Surrogate-model predictions

## Fd-3m PrMg2(111) on Fd-3m LiGa(110)
ML-r2SCAN+rVV10 results
ideal work of separation (W_sep): 1.67 J m⁻²

## P63/mmc K3Sb(0001) on P-62m NaO(0001)
ML-r2SCAN+rVV10 results
ideal work of separation (W_sep): 0.58 J m⁻²

## orthorhombic La₃TaO₇(001)/cubic antiperovskite Na₃OCl(110) stack
ML-r2SCAN+rVV10 results
ideal work of separation (W_sep): 1.02 J m⁻²

## face-centered cubic Ag(100)/orthorhombic MoGe₂(101) stack
ML-r2SCAN+rVV10 results
ideal work of separation (W_sep): 2.15 J m⁻²

## C11b TaNi₂(112)/TaN(11-20) [P-62m] stack
ML-r2SCAN+rVV10 results
ideal work of separation (W_sep): 3.37 J m⁻²

## cubic TiRu(100)/1T-PtTe₂(0001) stack
ML-r2SCAN+rVV10 results
ideal work of separation (W_sep): 2.2 J m⁻²

## cubic BaSnO₃(100)/chalcopyrite MgGeAs₂(001) stack
ML-r2SCAN+rVV10 results
ideal work of separation (W_sep): 1.77 J m⁻²

## I4/m Nb5Te4(100) on P-43m Cu3VS4(110)
ML-r2SCAN+rVV10 results
remark: this method failed a lab check: work of separation
ideal work of separation (W_sep): 0.59 J m⁻²

## bct In(101)/tetragonal BaMoO₄(101) stack
ML-r2SCAN+rVV10 results
remark: this method failed a lab check: work of separation
ideal work of separation (W_sep): 0.42 J m⁻²

## NiAl(110) on BiOCl(001) (matlockite structure)
ML-r2SCAN+rVV10 results
remark: this method failed a lab check: a work of adhesion's change between two substrates
separation work: 0.28 J m⁻²

## P63/mmc AgAlO2(10-10) on P3121 BaZnO2(01-12)
ML-r2SCAN+rVV10 results
ideal work of separation (W_sep): 1.03 J m⁻²

## body-centered cubic Li(111)/λ-LaBO₃(100) stack
ML-r2SCAN+rVV10 results
remark: this method failed a lab check: work of separation
ideal work of separation (W_sep): 1.28 J m⁻²

## Sr(001)/InTaO₄(010)
ML-r2SCAN+rVV10 results
remark: this method failed a lab check: a work of adhesion's change between two substrates
separation work: 2.23 J m⁻²

## Fm-3m Li2Se(110) on Pnnm In4Se3(010)
ML-r2SCAN+rVV10 results
ideal work of separation (W_sep): 0.38 J m⁻²

## cubic ScSb(100)/trigonal Pr₂O₂Se(01-11) stack
ML-r2SCAN+rVV10 results
remark: this method failed a lab check: work of separation
ideal work of separation (W_sep): 0.97 J m⁻²

## orthorhombic BaCO₃(101)/hexagonal ZnO(11-20) stack
ML-r2SCAN+rVV10 results
ideal work of separation (W_sep): 0.72 J m⁻²

## tetragonal CuAu(101)/TiSi₂(010) [Cmcm] stack
ML-r2SCAN+rVV10 results
ideal work of separation (W_sep): 2.86 J m⁻²

## cubic PbSe(100)/trigonal MgCl₂(0001) stack
ML-r2SCAN+rVV10 results
ideal work of separation (W_sep): 0.23 J m⁻²

## hexagonal PtSn(10-10)/tetragonal BaHfN₂(001) stack
ML-r2SCAN+rVV10 results
remark: this method failed a lab check: work of separation
ideal work of separation (W_sep): 1.34 J m⁻²

## orthorhombic MgGeN₂(010)/orthorhombic RbO(011) stack
ML-r2SCAN+rVV10 results
ideal work of separation (W_sep): 0.39 J m⁻²

## monoclinic CuAl(001)/cubic NbRuSb(100) stack
ML-r2SCAN+rVV10 results
remark: this method failed a lab check: work of separation
ideal work of separation (W_sep): 2.73 J m⁻²

## CrSi2-type TaGe₂(10-11)/tetragonal CuAl₂(110) stack
ML-r2SCAN+rVV10 results
ideal work of separation (W_sep): 2.49 J m⁻²

## 413 MAX phase AlTi₄N₃(0001)/hexagonal NbN(10-12) stack
ML-r2SCAN+rVV10 results
ideal work of separation (W_sep): 4.86 J m⁻²

## body-centered cubic K(110)/cubic Y₂Ti₂O₇(110) stack
ML-r2SCAN+rVV10 results
remark: this method failed a lab check: work of separation
ideal work of separation (W_sep): 0.86 J m⁻²